A fitted model's guesses for known or invented materials (not simulated directly):

Compound, Space group, System, Functional, Remark, Result
MgBa2As2, P21/c, -, ML-r²SCAN+rVV10, -, hole effective mass m_p* 1.22 m_0
P6/mmm SrPd5(10-10) on R-3c GaF3(01-12), -, -, ML-r²SCAN+rVV10 with HSE06 band edges, this method failed a lab check, n-type Schottky barrier height 1.05 eV
Ge6Pb2O, Amm2, (011) face, ML-r2SCAN, -, specific surface energy 0.56 J m⁻²
NbSe2–1L BiOI interface, -, -, ML-r²SCAN+rVV10 with HSE06 band edges, this method failed a lab check, n-type Schottky barrier height 0.89 eV
a-Al2O3 covered by Zr3Ti, -, -, ML-r2SCAN, a learned potential made the glass, ideal work of separation with unrelaxed surfaces 3.87 J m⁻²
Sc5Ge4, Cmce, (010) face, ML-PBEsol, -, E_vac − E_F 3.57 eV
Hf5Ga3/ZnS(110) metal-semiconductor junction, -, -, ML-r²SCAN with HSE06 band edges, this method failed a lab check, n-type Schottky barrier height 0.96 eV
Ta(100)–1L Bi2Te3 interface, -, -, ML-r²SCAN+rVV10 with HSE06 band edges, this method failed a lab check, n-type Schottky barrier height -0.54 eV